- Sc(OH)2F (space group P21/c), (101) surface: ML-DFT (r2SCAN) E_vac − E_VBM 7.26 eV
- tetragonal I4K2Mn(1 1 0) slab (space group I-42m, No. 121): ML-r²SCAN+U+rVV10 E_vac − E_VBM 6.10 eV
- monoclinic CdIn4Sb4Se(1 1 -1) slab (space group Cm, No. 8): ML-DFT (r2SCAN) E_vac − E_VBM 4.93 eV
- cubic Li4O7PdSZr2(1 1 0) slab (space group P213, No. 198): ML-DFT (r2SCAN) E_vac − E_VBM 5.20 eV
- orthorhombic AsNa2NbO6(1 0 0) slab (space group Ima2, No. 46): ML-DFT (r2SCAN) E_vac − E_VBM 5.99 eV
- rhombohedral InSe3Si(0001) slab (space group R-3, No. 148): ML-r²SCAN+rVV10 E_vac − E_VBM 6.14 eV
- Co2Ge3S3 (space group R-3), (0001) surface: ML-r²SCAN+rVV10 E_vac − E_VBM 5.23 eV
- tetragonal AgHgNaO2(0 0 1) slab (space group P4/nmm, No. 129): ML-DFT (r2SCAN) E_vac − E_VBM 4.42 eV
- Be2CN2 (space group Cmc21), (110) surface: ML-DFT (r2SCAN) E_vac − E_VBM 5.86 eV
- orthorhombic Ba2Be3Te5(1 0 0) slab (space group Cmc21, No. 36): ML-DFT (r2SCAN) E_vac − E_VBM 4.84 eV
- orthorhombic AsS2SbSe(0 1 0) slab (space group Pnma, No. 62): ML-DFT (r2SCAN) E_vac − E_VBM 5.57 eV
- orthorhombic Cu2Mn3Te4(0 0 1) slab (space group Pbcn, No. 60): ML-DFT (r2SCAN) E_vac − E_VBM 5.09 eV
- monoclinic O3SiZn(1 1 0) slab (space group C2/c, No. 15): ML-r²SCAN+rVV10 E_vac − E_VBM 7.60 eV
- monoclinic Ge2MnO4(1 0 0) slab (space group C2/m, No. 12): ML-r²SCAN+rVV10 E_vac − E_VBM 4.95 eV
- monoclinic Cu2MnNiO4(0 0 1) slab (space group P2/c, No. 13): ML-DFT (r2SCAN) E_vac − E_VBM 4.91 eV
- trigonal Ag6O7Si2(10-10) slab (space group P-3, No. 147): ML-DFT (r2SCAN) E_vac − E_VBM 5.78 eV
- monoclinic Li2Mg2S6U(3 1 0) slab (space group C2/m, No. 12): ML-r²SCAN+rVV10 E_vac − E_VBM 6.02 eV
- rhombohedral AsInSiSn(0001) slab (space group R3m, No. 160): ML-r²SCAN+rVV10 E_vac − E_VBM 4.83 eV
- hexagonal CuS2Sc(21-30) slab (space group P63/mmc, No. 194): ML-DFT (r2SCAN) E_vac − E_VBM 5.40 eV
- orthorhombic K8H8C7N16O(1 1 1) slab (space group P212121, No. 19): ML-r²SCAN+rVV10 E_vac − E_VBM 4.65 eV
- monoclinic Bi2I2O16W3(0 0 1) slab (space group C2/c, No. 15): ML-DFT (r2SCAN) E_vac − E_VBM 6.84 eV
- tetragonal BaNp2O7Rb2(1 0 1) slab (space group I4/mmm, No. 139): ML-DFT (r2SCAN) E_vac − E_VBM 2.92 eV
- monoclinic Cs2F5I(0 1 0) slab (space group P21/m, No. 11): ML-DFT (r2SCAN) E_vac − E_VBM 5.74 eV
- orthorhombic In2O5Sr2(0 1 0) slab (space group Ima2, No. 46): ML-r²SCAN+rVV10 E_vac − E_VBM 5.82 eV
- tetragonal O8S3TeY8(0 0 1) slab (space group I4/mmm, No. 139): ML-DFT (r2SCAN) E_vac − E_VBM 6.10 eV
- monoclinic CrMg3O10VY2(0 1 0) slab (space group Cm, No. 8): ML-DFT-PBEsol E_vac − E_VBM 4.51 eV
- monoclinic Li4MgO6W(1 1 -1) slab (space group C2/m, No. 12): ML-r²SCAN+rVV10 E_vac − E_VBM 5.71 eV
- tetragonal C2GeSn(1 0 1) slab (space group I-42d, No. 122): ML-DFT (r2SCAN) E_vac − E_VBM 4.88 eV
- orthorhombic BCsO4Si(0 1 3) slab (space group Pna21, No. 33): ML-DFT (r2SCAN) E_vac − E_VBM 5.36 eV
- orthorhombic BiGaO3(0 0 1) slab (space group Pna21, No. 33): ML-r²SCAN+rVV10 E_vac − E_VBM 6.14 eV
- rhombohedral Ba4O12Ru2W(10-14) slab (space group R3m, No. 160): ML-DFT (r2SCAN) E_vac − E_VBM 4.33 eV
- C4H8CuO6 (space group P-1), (121) surface: ML-r²SCAN+rVV10 E_vac − E_VBM 5.94 eV